crystal	functional	remark	predicted optical band gap (Tauc) [eV]
melt-quenched amorphous Ga0.5Zn0.41In0.09O1.295	ML-r²SCAN with HSE06's shift	a learned potential made the glass; this method failed a lab check	2.7
melt-quenched amorphous GeO2/Ta2O5-doped TiO2 (11.6 mol% GeO2 and 5.8 mol% Ta2O5)	ML-r²SCAN with HSE06's shift	a learned potential made the glass; this method failed a lab check	4.1
melt-quenched amorphous Ge45Se32Hf23	ML-r²SCAN with HSE06's shift	a learned potential made the glass; this method failed a lab check	1.4
melt-quenched amorphous Si0.68Al0.26Ca0.06O0.72N0.72	ML-r²SCAN with HSE06's shift	a learned potential made the glass; this method failed a lab check	5.1
amorphous Zn31La25Al24Si20 oxide	ML-r²SCAN with HSE06's shift	a learned potential made the glass; this method failed a lab check	4.9
melt-quenched amorphous Se44Ge36Te20	ML-r²SCAN with HSE06's shift	a learned potential made the glass; this method failed a lab check	1.0
melt-quenched amorphous Si0.97Zr0.03O2	ML-r²SCAN with HSE06's shift	a learned potential made the glass; this method failed a lab check	6.7
melt-quenched amorphous TiO2-GeO2-La2O3 (24.6 mol% GeO2 and 11.7 mol% La2O3, balance TiO2)	ML-r²SCAN with HSE06's shift	a learned potential made the glass; this method failed a lab check	4.3
melt-quenched amorphous Te62Ga38	ML-r²SCAN with HSE06's shift	a learned potential made the glass; this method failed a lab check	0.9
melt-quenched amorphous HfO2-WO3 (42 mol% WO3, balance HfO2)	ML-r²SCAN with HSE06's shift	a learned potential made the glass; this method failed a lab check	4.2
melt-quenched amorphous Sb41Se39Sn20	ML-r²SCAN with HSE06's shift	a learned potential made the glass; this method failed a lab check	0.4
amorphous Zn13As7Ga67Te13	ML-r²SCAN with HSE06's shift	a learned potential made the glass; this method failed a lab check	0.8
melt-quenched amorphous Te39Sn27Se20In14	ML-r²SCAN with HSE06's shift	a learned potential made the glass; this method failed a lab check	0.6
amorphous Si17Se61Ga22	ML-r²SCAN with HSE06's shift	a learned potential made the glass; this method failed a lab check	2.0
melt-quenched amorphous Hf52Se28Te20	ML-r²SCAN with HSE06's shift	a learned potential made the glass; this method failed a lab check	2.3
amorphous Sn71Ge21Zr8 oxide	ML-r²SCAN with HSE06's shift	a learned potential made the glass; this method failed a lab check	2.7
melt-quenched amorphous Bi2O3-SiO2-WO3 (25.4 mol% SiO2 and 5.1 mol% WO3, balance Bi2O3)	ML-r²SCAN with HSE06's shift	a learned potential made the glass; this method failed a lab check	3.3
melt-quenched amorphous Se54As25Sn14Ge7	ML-r²SCAN with HSE06's shift	a learned potential made the glass; this method failed a lab check	1.2
melt-quenched amorphous SiO2-La2O3-CaO (17.6 mol% La2O3 and 9.4 mol% CaO, balance SiO2)	ML-r²SCAN with HSE06's shift	a learned potential made the glass; this method failed a lab check	6.5
melt-quenched amorphous Te70Sb19Ga11	ML-r²SCAN with HSE06's shift	a learned potential made the glass; this method failed a lab check	0.7
amorphous Si59Al34Zr7 oxynitride with 6% N	ML-r²SCAN with HSE06's shift	a learned potential made the glass; this method failed a lab check	5.5
melt-quenched amorphous Hf0.68Zr0.23Al0.09O1.3N0.43	ML-r²SCAN with HSE06's shift	a learned potential made the glass; this method failed a lab check	3.7
melt-quenched amorphous Te51Ge33Sn13Se3	ML-r²SCAN with HSE06's shift	a learned potential made the glass; this method failed a lab check	0.3
amorphous Ge40Zr60	ML-r²SCAN with HSE06's shift	a learned potential made the glass; this method failed a lab check	2.8